A fitted model's guesses for materials that may not exist (not first-principles results)

With ML-r2SCAN+SOC, we obtain for monoclinic K2MgZn2S4 (C2/m, monoclinic) a valence-band spin splitting Δ_v of 0.00 meV.
With ML-r2SCAN+SOC, we obtain for orthorhombic C7H6BrCl (Pna21, orthorhombic) a valence-band spin splitting Δ_v of 0.10 meV.
Calculations on triclinic C11H14INO (P-1, triclinic) with ML-r2SCAN+SOC yield a valence-band spin splitting Δ_v of 0.00 meV.
Calculations on tetragonal Ti3Ir4As4 (I-42m, tetragonal) with ML-r2SCAN+SOC yield a valence-band spin splitting Δ_v of 0.57 meV.
With ML-r2SCAN+SOC, we obtain for orthorhombic Cs2AgSb (Fmm2, orthorhombic) a valence-band spin splitting Δ_v of 3.83 meV.
Calculations on Hf14Mg3Sc6Pb4O44 (C2/m) with ML-r2SCAN+SOC yield a valence-band spin splitting Δ_v of 0.00 meV.
Calculations on Sm2V2AgRh7O18 (P3m1) with ML-r2SCAN+SOC yield a valence-band spin splitting Δ_v of 4.07 meV.
With ML-r2SCAN+SOC, we obtain for monoclinic Ra2Si3O8 (P21/c, monoclinic) a valence-band spin splitting Δ_v of 0.00 meV.
With ML-r2SCAN+SOC, we obtain for tetragonal CaAgMgF6 (P42nm, tetragonal) a valence-band spin splitting Δ_v of 0.03 meV.
With ML-r2SCAN+SOC, we obtain for hexagonal VGa3Se4 (P63mc, hexagonal) a valence-band spin splitting Δ_v of 0.03 meV.
Calculations on monoclinic Cs4ZrTl4Mo6O24 (P21/c, monoclinic) with ML-r2SCAN+SOC yield a valence-band spin splitting Δ_v of 0.00 meV.
With ML-r2SCAN+SOC, we obtain for trigonal Ac2GeSF2 (P-3m1, trigonal) a valence-band spin splitting Δ_v of 0.00 meV.
Calculations on tetragonal KSeH (I4/m, tetragonal) with ML-r2SCAN+SOC yield a valence-band spin splitting Δ_v of 0.00 meV.
Calculations on tetragonal CsLu(BH4)4 (I41/a, tetragonal) with ML-r2SCAN+SOC yield a valence-band spin splitting Δ_v of 0.00 meV.
With ML-r2SCAN+SOC, we obtain for C3H5NaOS2 (P21/c) a valence-band spin splitting Δ_v of 0.00 meV.
With ML-r2SCAN+SOC, we obtain for monoclinic Li4ScSbO6 (C2, monoclinic) a valence-band spin splitting Δ_v of 1.32 meV.
Calculations on triclinic NaTl2LaCl6 (P-1, triclinic) with ML-r2SCAN+SOC yield a valence-band spin splitting Δ_v of 0.00 meV.
Calculations on tetragonal Zn5Ga10Se12S8 (I-4, tetragonal) with ML-r2SCAN+SOC yield a valence-band spin splitting Δ_v of 0.00 meV.
Calculations on orthorhombic HgNi(PO4)(OH) (Pnma, orthorhombic) with ML-r2SCAN+SOC yield a valence-band spin splitting Δ_v of 0.00 meV.
Calculations on tetragonal BaCeNb2O8 (I-4m2, tetragonal) with ML-r2SCAN+SOC yield a valence-band spin splitting Δ_v of 0.66 meV.
With ML-r2SCAN+SOC, we obtain for monoclinic barium bromosilicate (Ba5SiO4Br6) (C2/c, monoclinic) a valence-band spin splitting Δ_v of 0.00 meV.
Calculations on monoclinic C4H8AgNO3S2 (P21/c, monoclinic) with ML-r2SCAN+SOC yield a valence-band spin splitting Δ_v of 0.00 meV.
Calculations on monoclinic YAg2ScTe4 (C2/m, monoclinic) with ML-r2SCAN+SOC yield a valence-band spin splitting Δ_v of 0.00 meV.
Calculations on Cr3VO7 (Cmcm) with ML-r2SCAN+SOC yield a valence-band spin splitting Δ_v of 0.00 meV.
Calculations on AlH5P6OCl2 (P-1) with ML-r2SCAN+SOC yield a valence-band spin splitting Δ_v of 0.00 meV.
Calculations on rhombohedral RbY(SO4)2 (R32, rhombohedral) with ML-r2SCAN+SOC yield a valence-band spin splitting Δ_v of 0.30 meV.
Calculations on monoclinic AlRhSe3 (P21/m, monoclinic) with ML-r2SCAN+SOC yield a valence-band spin splitting Δ_v of 0.00 meV.
Calculations on monoclinic YI2H (C2/m, monoclinic) with ML-r2SCAN+SOC yield a valence-band spin splitting Δ_v of 0.00 meV.
With ML-r2SCAN+SOC, we obtain for triclinic Cs2Zr2Nb4Ge2O19 (P-1, triclinic) a valence-band spin splitting Δ_v of 0.00 meV.
Calculations on monoclinic Zr2H3AgN4 (C2/c, monoclinic) with ML-r2SCAN+SOC yield a valence-band spin splitting Δ_v of 0.00 meV.
Calculations on rhombohedral Hf3TiS8 (R-3m, rhombohedral) with ML-r2SCAN+SOC yield a valence-band spin splitting Δ_v of 0.00 meV.
Calculations on orthorhombic La3Bi9MoO21 (Pbca, orthorhombic) with ML-r2SCAN+SOC yield a valence-band spin splitting Δ_v of 0.00 meV.